Surrogate-model predictions

compound & functional & remark & result \\
\hline
Ni (001) on andalusite-type Al$_2$SiO$_5$ (001) & ML-r2SCAN+rVV10 & this method failed a lab check: a work of adhesion's change between two substrates & reversible work per unit area to separate the interface into two free surfaces 1.2 J/m² \\
film of body-centered cubic Ra (110) on CsCl-type HoRh (100) & ML-r2SCAN+rVV10 & - & work per unit area to separate the interface into two free surfaces 2.1 J/m² \\